# ML estimates for possibly hypothetical materials (not calculations)

1. BiLa3 in Pmma, No. 51: ML-r2SCAN mean interband ε2 from 800 to 2500 nm 45.7
2. Cu2Ge6La21Na6Pt3 in P4/mmm, No. 123: ML-r2SCAN states at Fermi level 0.74 per eV per atom
3. Al3Cu2O in Pmmm, No. 47: ML-r2SCAN largest spin moment within a sphere 0.23 μB
4. BaCoZn2Ga in Imm2: ML-r2SCAN reflectance (650 nm) 57.7 %